Task: estimate the ML-r²SCAN+rVV10 with HSE06 band edges result for the AuIn2(111)/monolayer GaS junction (remark: this method failed a lab check).
Answer: Schottky barrier to the conduction band 0.6 eV

Q: What does ML-r²SCAN+rVV10 with HSE06 band edges give for the Cd(10-10)/monolayer ZrS3 junction (remark: this method failed a lab check)?
A: The Schottky barrier to the conduction band is 0.0 eV.